Estimates for ideal, clean interfaces

We ran estimated r²SCAN+rVV10 on Pm-3m ErMg(100) on P4/mbm RbAlF4(001) (remark: this method failed a lab check: work of separation) and found that its interface separation energy is 0.4 J/m².
When cubic LiAlSi (110) on top of tetragonal ZnSnAs₂ (101) is calculated with estimated r²SCAN+rVV10, the interface separation energy is 1 J/m².
We ran estimated r²SCAN+rVV10 on hexagonal Hf (10-10) on top of hexagonal ThIr₅ (11-21) and found that its interface separation energy is 5.4 J/m².
We ran estimated r²SCAN+rVV10 on Cmcm YSi(010) on P-43m Cu3NbS4(110) (remark: this method failed a lab check: work of separation) and found that its interface separation energy is 1.5 J/m².